Surrogate-model predictions

| Compound | Symmetry | System | Theory | Remark | Transition level ε(1−/2−) measured from the VBM [eV] |
|---|---|---|---|---|---|
| cubic C (carbon) | Fd-3m, no. 227 | N–Sc complex (N$_{\mathrm{C}}$–Sc$_{\mathrm{C}}$) | ML-predicted HSE | shallow levels aren't counted | 5.15 |